Estimates for ideal, clean interfaces

estimated r²SCAN+rVV10 run on La(111)–Ca-terminated orthorhombic perovskite-type CaSnO3(010) interface (remark: this method failed a lab check: a work of adhesion's change between two substrates) finished: W_sep = 1.5 J/m2
estimated r²SCAN+rVV10 run on Fd-3m Ge(100) grown on P6_3mc InN(10-10) finished: W_sep = 1.6 J/m2
estimated r²SCAN+rVV10 run on Pm-3m ErMg(100) grown on Pm-3m NiAl(110) finished: W_sep = 2.8 J/m2
estimated r²SCAN+rVV10 run on Fm-3m Th(111) grown on P4_2/mnm IrO2(100) finished: W_sep = 5.6 J/m2
estimated r²SCAN+rVV10 run on Fd-3m LaNi2(100) grown on Pm-3m TmIn3(100) finished: W_sep = 2.5 J/m2
estimated r²SCAN+rVV10 run on Im-3m Fe(100) grown on Im-3m Li(111) finished: W_sep = 2.3 J/m2
estimated r²SCAN+rVV10 run on Cmcm ZrSi2(001) grown on Pm-3m BaSnO3(100) (remark: this method failed a lab check: work of separation) finished: W_sep = 1.9 J/m2
estimated r²SCAN+rVV10 run on P-3m1 SnSe2(0001) on Pnma TlF3(101) finished: W_sep = 0.4 J/m2
estimated r²SCAN+rVV10 run on Fm-3m Co(100) grown on Cmcm DyCl3(021) (remark: this method failed a lab check: work of separation) finished: W_sep = 0.8 J/m2
estimated r²SCAN+rVV10 run on P-1 Mg2V2O7(001) grown on Fm-3m YN(100) finished: W_sep = 1.5 J/m2
estimated r²SCAN+rVV10 run on P4/mbm RbAlF4(100) grown on I4_1/a CaMoO4(101) finished: W_sep = 0.8 J/m2
estimated r²SCAN+rVV10 run on Pm-3m ScAl3(110) grown on Fm-3m NaCl(100) (remark: this method failed a lab check: work of separation) finished: W_sep = 0.5 J/m2